Rough figures, taken from calculations and perturbed at random

W incorporated on the Hf sublattice neighboring Ba incorporated on the Hf sublattice (W_Hf–Ba_Hf) in monoclinic hafnium oxide was studied in approximate HSE (remark: the host may rearrange around Ba_Hf–W_Hf(+2); the host may rearrange around Ba_Hf–W_Hf(+3)), where its (+3/+2) thermodynamic transition level above the valence band edge equals 0.05 eV.